Machine-learning estimates, not calculations

| crystal | method | remark | work of separation [J/m²] |
|---|---|---|---|
| Pm-3m HoMg(110) on P63mc CdSe(11-20) | surrogate r2SCAN+rVV10 | this method failed a lab check: work of separation | 1.7 |
| cubic Rh(111)/tetragonal CaMoO4(101) junction | surrogate r2SCAN+rVV10 | this method failed a lab check: work of separation | 0.89 |
| tetragonal TiAl(101)/rhombohedral KLaTe2(10-14) junction | surrogate r2SCAN+rVV10 | this method failed a lab check: work of separation | 1.12 |
| cubic HoHg(110)/SiO2(001) (P41212) junction | surrogate r2SCAN+rVV10 | this method failed a lab check: work of separation | 2.67 |
| trigonal PtSe2(0001)/hexagonal MoTe2(0001) junction | surrogate r2SCAN+rVV10 | this method failed a lab check: work of separation | 0.38 |
| P-6m2 WN(10-10) on P6/mmm HfB2(11-20) | surrogate r2SCAN+rVV10 | - | 2.35 |
| rhombohedral PtCoO2(0001)/cubic ScNi2(111) junction | surrogate r2SCAN+rVV10 | - | 6.46 |
| cubic PdAs2(111)/hexagonal CdS(0001)A junction | surrogate r2SCAN+rVV10 | this method failed a lab check: work of separation | 1.07 |
| P-3m1 Sb2Te(0001) on Pm-3n Nb3Ge(111) | surrogate r2SCAN+rVV10 | - | 2.51 |
| I4/mcm Nb5Si3(110) on Fm-3m HfB12(110) | surrogate r2SCAN+rVV10 | - | 4.93 |
| cubic InTe(111)/cubic TiIr3(110) junction | surrogate r2SCAN+rVV10 | - | 2.68 |
| Pnnm Ti2Se(100) on Pm-3n V3Sb(110) | surrogate r2SCAN+rVV10 | - | 4.28 |
| Pnnm Pd2B(101) on P4mm PbTiO3(100) | surrogate r2SCAN+rVV10 | this method failed a lab check: work of separation | 1.04 |
| hexagonal TaSi2(10-10)/tetragonal AgGaTe2(101) junction | surrogate r2SCAN+rVV10 | this method failed a lab check: work of separation | 1.5 |
| P4/mmm TiAl(101) on R-3c GaF3(0001) | surrogate r2SCAN+rVV10 | this method failed a lab check: work of separation | 2.48 |
| rhombohedral HgIn(10-14)/orthorhombic V2B3(010) junction | surrogate r2SCAN+rVV10 | - | 2.78 |
| hexagonal La(0001)/cubic Ca(111) junction | surrogate r2SCAN+rVV10 | - | 1.29 |
| I4/mmm MoSi2(001) on I4/mmm Bi2O2Te(101) | surrogate r2SCAN+rVV10 | this method failed a lab check: work of separation | 1.11 |
| cubic Ti3AlN(100)/SnSe(010) (Cmcm) junction | surrogate r2SCAN+rVV10 | this method failed a lab check: work of separation | 1.55 |
| cubic VN(100)/hexagonal KSnAs(10-10) junction | surrogate r2SCAN+rVV10 | this method failed a lab check: work of separation | 0.79 |
| cubic ZrRh3(100)/monoclinic Hf2Te(001) junction | surrogate r2SCAN+rVV10 | - | 2.77 |
| monoclinic CoGe(100)/cubic La(111) junction | surrogate r2SCAN+rVV10 | - | 3.03 |
| Fm-3m Rh(111) on R-3m KHoS2(10-14) | surrogate r2SCAN+rVV10 | this method failed a lab check: work of separation | 1.68 |
| cubic HfW2(100)/hexagonal Be(0001) junction | surrogate r2SCAN+rVV10 | - | 4.05 |